Learned estimates of DFT results.

[ML-r2SCAN with HSE06 band edges] cubic Ba1 Ca3 S4 (space group P4̄3m), point defect V_S (remark: further charges may be stable): acceptor level (-/0) above Ev = 4.1 eV
[ML-r2SCAN+rVV10 with HSE06 band edges] CoAl(110)/SiO₂(100) (rutile type): Schottky barrier to the conduction band = 2.8 eV
[an ML model of a dielectric-dependent hybrid+SOC] β-(AlₓGa₁₋ₓ)₂O₃ (x = 0.75)/β-AlInₓGa₁₋ₓO₃ (x = 0.5) interface, pseudomorphic on β-Ga₂O₃(010) (remark: this method failed a lab check): conduction band offset ΔEc (positive if lower in β-Al₁.₅Ga₀.₅O₃) = -1.4 eV
[ML-r2SCAN+rVV10] Nb8Ru (space group Pmmm): estimated band gap Eg = 0.0 eV
[ML-r2SCAN] gadolinium gallium garnet (Gd₃Ga₅O₁₂): αV/3 at room temperature = 7 ppm/°C
[ML-r2SCAN] monoclinic Lu10 Mo3 O24 (space group C2), point defect V_Lu[0], Lu-rich limit: E_f = 12.6 eV
[ML-r2SCAN] hexagonal Al3 Cr1 Ge2 La3 (202̄1) (space group P6̄2m): WF = 3.3 eV
[ML-r2SCAN] Hf₄₆Sn₂₈Ti₂₆ glass (remark: a learned potential made the glass): E_form = -0.1 eV/atom